Estimates, from a fitted model

Columns: ML-estimated lattice constant a [ångströms]; ML-estimated atomic volume Ω [Å³/atom]
Ca$_{0.8}$Sr$_{0.2}$CuO$_{2}$ (No. 123), 3.892 12.41
Zn$_{3}$Co$_{20}$B$_{6}$ (No. 225), 9.78 10.05
P63/mmc Sc2GeOs3, 5.274 16.20
Ce$_{0.46}$Nd$_{0.54}$B$_{6}$ (No. 221), 4.598 9.99
Gd$_{0.44}$La$_{0.56}$ (No. 166), 4.003 35.3
GdAs$_{2}$H$_{6}$NO$_{6}$ (No. 186), 7.26 10.87
Sr$_{3}$Be$_{2}$Si$_{3}$H$_{2}$O$_{12}$ (No. 86), 9.25 11.43
Sr$_{5}$Er$_{2}$ZrAl$_{2}$Se$_{13}$ (No. 194), 10.30 26.5
CuI$_{2}$O$_{8}$ (No. 147), 6.74 14.60
Ca$_{6}$Tm$_{2}$Zr$_{4}$O$_{17}$ (No. 194), 6.86 13.42
Zn$_{0.86}$Mn$_{0.14}$O (No. 186), 3.591 12.17
Pr$_{2}$BaNiS$_{5}$ (No. 140), 7.65 23.1
NbFe$_{3}$ (No. 221), 3.671 12.83
Fe$_{0.01}$Ru$_{0.99}$ (No. 229), 3.089 13.62
Nd$_{0.75}$Tb$_{2.25}$Mg$_{0.5}$SiS$_{7}$ (No. 173), 10.34 21.3
Na$_{2}$Mn$_{3}$FeO$_{8}$ (No. 227), 9.12 11.30
La$_{21}$Fe$_{8}$Bi$_{7}$N$_{12}$ (No. 225), 7.78 22.9
Ce$_{0.04}$Ho$_{0.96}$Ga$_{6}$ (No. 221), 5.650 19.00
Cd$_{3}$Rh$_{2}$ (No. 206), 7.94 18.01
Cr$_{0.42}$Nb$_{1.58}$SC (No. 194), 3.252 13.29
RbCrSe$_{2}$ (No. 166), 3.851 24.2
ScCuCa$_{0.027}$Ba$_{0.003}$O$_{2}$ (No. 166), 3.304 12.91
LaAu$_{2}$Cu$_{9}$ (No. 194), 6.35 14.45
Ba$_{2}$Mn$_{2}$Ni(SO)$_{2}$ (No. 139), 4.158 18.33